Every entry in this file is a machine-learned estimate of what the listed functional would return, not a calculated or measured result. Some random noise has been added.

The ML-r2SCAN meta-GGA result for the interface segregation energy (lowest-energy interface site minus semiconductor bulk site) of an interface between ZrGe₂ and Ge(001) containing selenium occupying one Ge site (remark: an idealized interface) is about -3.1 eV.
The relaxed film-substrate work of separation that ML-r2SCAN+rVV10 assigns to Ca(111) on Al-terminated Ti₂AlC(0001) with fluorine at a dose of 9.3e14 cm^-2 between them (remark: this method has passed no lab check, and failed one on pairs that react) is 1.1 J/m^2.
For the binding energy (positive = bound) for neutral defects for the Al-Cr pair (Al_i–Cr_i) in rutile (titanium(IV) oxide), the ML-HSE06 hybrid DFT value is -0.3 eV.
Modelling a complex of hydrogen in an interstitial position and niobium in an interstitial position in rutile titania with ML-HSE06 hybrid DFT, one finds that the binding energy for neutral pair from neutral constituents (positive means attraction) is -0.4 eV.
ML-r2SCAN meta-GGA interface segregation energy for the PtGe₂/Si(001) interface with an extra hafnium atom between lattice sites (remark: an idealized interface): -2.7 eV.
Result for a single gallium atom replacing Si located at the Si(001)/Hf₃Ge₂ (U3Si2 type) boundary (remark: an idealized interface), ML-r2SCAN meta-GGA level, segregation energy (final minus initial energy as the dopant leaves the semiconductor interior for the best interface site): about -0.8 eV.
For reference, the ML-HSE06 hybrid DFT stepwise interstitial binding energy for the defect in α-germanium made by adding an extra vanadium atom between lattice sites to a complex of one vacancy and three In on adjoining lattice sites (remark: all defects neutral) is about 2.1 eV.
With ML-r2SCAN meta-GGA, the interface segregation energy (lowest-energy interface site minus semiconductor bulk site) for the TiNi₃/Si(111) interface with a substitutional carbon atom (remark: an idealized interface) is -0.59 eV.
Method: ML-HSE06 hybrid DFT; property: E_bind (energy cost of separating the pair) for neutral defects; structure: interstitial Sc next to interstitial Ti in zinc-blende GaP (F-43m); value: 1.0 eV.
Entry for a nearest-neighbor Sᵢ–N_Ge pair in diamond-cubic Ge: ML-HSE06 hybrid DFT binding energy of the complex for neutral pair from neutral constituents (isolated defects minus complex) = 2.44 eV.
Density functional theory with ML-HSE06 hybrid DFT puts the interstitial trapping energy for a single ruthenium interstitial attached to the dopant-decorated vacancy N2V in Si-I (remark: all defects neutral) at about 2.26 eV.
The table lists the ML-HSE06 hybrid DFT Eb (> 0 is attractive) for neutral pair from neutral constituents for a defect pair of substitutional Y and substitutional Ge in elemental silicon-I as -0.2 eV.
Property: solute segregation energy (energy with the dopant at its preferred interface site less that with it in the semiconductor); system: the tin-on-Si substitution at the buried interface of TiCu-covered Si(001) (remark: an idealized interface); ML-r2SCAN meta-GGA value: about -0.2 eV.
Question: For a monovacancy with one Al substituted in its first shell in diamond cubic Si (Fd-3m) with hafnium at an interstitial site attached, what is the trap binding energy (last interstitial only, all species neutral, positive if trapped) in ML-HSE06 hybrid DFT? Answer: 3.03 eV.
ML-HSE06 hybrid DFT binding energy of the added interstitial for α-Ge containing interstitial silver attached to a complex of one vacancy and one In on adjoining lattice sites (remark: all defects neutral): 2.9 eV.
ML-r2SCAN+rVV10 predicts the relaxed interfacial work of separation for an interface holding chlorine at an areal density of 5.3 nm^-2 between Pt(111) and La₂O₃(0001) (remark: this method failed a lab check: a work of adhesion's change between two substrates) to be 0.63 J/m^2.
At the ML-HSE06 hybrid DFT level, the binding energy (positive if they attract) (between neutral defects) for a Be substitutional on Sn neighboring a Sn monovacancy in α-stannous oxide (P4/nmm, no. 129) is 0.9 eV.
